In place of calculations or measurements, all entries below give a machine-learned model's estimate of what the named method would yield. Some random noise has been added.

For the amorphous Si0.7Ge0.3O2/Si(001) heterointerface hosting the Bi-on-Si substitution (remark: an idealized interface; a learned potential made the glass), we find the ML-predicted r2SCAN interfacial dopant segregation energy to be -0.95 eV.
According to ML-predicted r2SCAN, the relaxed work of separation (cost per unit area of detaching the film, with the impurity on the more favourable face) for an interface holding Mn at a coverage of 0.17 ML between TiN(001) and CaF2(110) (fluorite structure) (remark: not checked against measurements) equals about 0.76 J/m2.
ML-predicted HSE06 | MgO (Fm-3m) with substitutional Ga on the Mg site sitting right next to substitutional Cl on the O site | neutral-pair binding energy (positive when the pair is more stable than its separate neutral parts) | 0.52 eV
With ML-predicted r2SCAN+rVV10, the relaxed work of separation for a film of Pb(111) on V-ended V2AlC(0001) (211 MAX structure) with H at 1.11 monolayer coverage at the interface (remark: this method has passed no lab check, and failed one on pairs that react) is 1.15 J/m2.
We consider Rh(001) bonded to Ti2N(111) (anti-rutile structure) with F at a dose of 1.4e15 cm^-2 in between (remark: this method has passed no lab check, and failed one on pairs that react), for which the ML-predicted r2SCAN+rVV10 relaxed film-substrate work of separation is 0.6 J/m2.
Within the ML-predicted HSE06 approximation, the association energy (energy released on pairing, with all species neutral) for a pair of adjacent defects in monoclinic HfO2 comprising a single Li atom replacing Hf and an extra Sc atom between lattice sites takes the value 8.6 eV.
Here the defect-pair binding energy (all species neutral, positive for attraction) for the Ru_i defect and a vacant Ga site in adjacent positions in the GaAs (F-43m) lattice is given by ML-predicted HSE06 as about 4.24 eV.
ML-predicted r2SCAN+rVV10 work of separation after relaxation for Ag(111) on IrO2(100) (rutile structure) with C impurities at 9.9e14 cm⁻² between them (remark: this method has passed no lab check, and failed one on pairs that react): 0.55 J/m2.
Density functional theory with ML-predicted HSE06 puts the pair binding energy (neutral charge states, negative if unbound) for the nearest-neighbour pair of P substituting for Al and Ti at a site normally held by Al in zinc-blende AlAs at 0.78 eV.
The ML-predicted r2SCAN+rVV10 data give the film-substrate work of separation (including relaxation, with the impurity remaining on the surface where it is more stable) for the Pb(001)/TiO2-ended SrTiO3(001) (cubic perovskite structure) interface with 5.8 Si atoms per square nanometre (remark: this method failed a lab check: a work of adhesion's change between two substrates) as about 0.94 J/m².
At the ML-predicted r2SCAN+rVV10 level, the interfacial work of separation (both surfaces relaxed, impurity retained by the one that binds it more strongly) for scheelite-type BaWO4(001) covered first with 6.3 atoms of B per square nanometre and then with Tl(0001) (remark: this method failed a lab check: a work of adhesion's change between two substrates) is about 0.62 J/m².
For reference, the ML-predicted HSE06 pair binding energy (energy of the isolated neutral defects minus that of the neutral pair) for one Au atom in an interstitial position and interstitial Fe in adjacent positions in the Ge (Fd-3m) lattice is 0.8 eV.
This section concerns Al(111) on calcium hexaboride-type LaB6(111) with 9.0e14 atoms/cm² of F trapped beneath the film (remark: not checked against measurements), whose relaxed separation energy per unit area in ML-predicted r2SCAN is 0.3 J/m².
As for monolayer MoS2 containing the Sr-on-Mo substitution and one Ag atom in place of a host Mo atom as nearest neighbours (remark: all defects neutral), the defect-defect binding energy with ML-predicted HSE06 comes out at about 0.9 eV.
For the dopant segregation energy for an extra O atom between lattice sites at the junction of LaSn3 (relaxed from COD 5910073) and Si(110) (remark: an idealized interface), the ML-predicted r2SCAN value is -1.2 eV.
Using ML-predicted r2SCAN, we find that the interfacial segregation energy for the Se-on-Si substitution at the Si(111) face beneath a layer of Pd5B2 (relaxed from COD 1525620) (remark: an idealized interface) is -1.7 eV.
We report the ML-predicted HSE06 defect-pair binding energy for zinc-blende ZnS containing the N interstitial and Ru at an interstitial site as nearest neighbours (remark: all defects neutral) as 3.7 eV.
